Output of a DFT surrogate for known or invented materials (not simulated directly)

* Ta12Al8Tc5Pd15 [P4/mmm], (111) surface: ML-RPBE adsorption energy of H by RPBE -0.65 eV
* orthorhombic SrAgZn₁₁ [Pmm2], (112) facet: an ML model of the study of adsorption in HSE06 (starting from r2SCAN's structures) adsorption energy of Cl by HSE06 -1.59 eV
* orthorhombic CdSiSe [Pmn2₁], (010) facet: ML-RPBE adsorption energy of O by RPBE 1.83 eV
* tetragonal Ta₂CSe [P4/nmm], (211) facet: ML-r2SCAN meta-GGA adsorption energy of H2O by r2SCAN -0.96 eV
* tetragonal Ir₃W₂Mg [P4/mmm], (001) facet: ML-r2SCAN meta-GGA adsorption energy of O by r2SCAN -0.92 eV
* orthorhombic TiTaSi₄ [Pmc2₁], (112) facet: an ML model of the study of adsorption in HSE06+D4 (starting from r2SCAN's structures) adsorption energy of H by HSE06+D4 -0.52 eV
* TaMnGe3 [Fm-3m], (110) surface: an ML model of the study of adsorption in HSE06 (starting from r2SCAN's structures) adsorption energy of Cl by HSE06 -1.35 eV
* cubic TiZn₃ [Pm3̄m], (111) facet: an ML model of the study of adsorption in HSE06 (starting from r2SCAN's structures) adsorption energy of O by HSE06 -1.60 eV
* trigonal Sr₃CdTa₂O₉ [P3̄m1], (011̄1) facet: an ML model of the study of adsorption in HSE06 (starting from r2SCAN's structures) adsorption energy of CO by HSE06 -0.60 eV
* ScTi2N [Cmmm], (151) surface: an ML model of the study of adsorption in HSE06+D4 (starting from r2SCAN's structures) adsorption energy of H by HSE06+D4 -1.47 eV
* Cr3Ir [P63/mmc], (0001) surface: ML-r2SCAN meta-GGA adsorption energy of CO by r2SCAN -2.14 eV
* orthorhombic BaSnAs₂ [Cmcm], (010) facet: ML-RPBE adsorption energy of H by RPBE 0.17 eV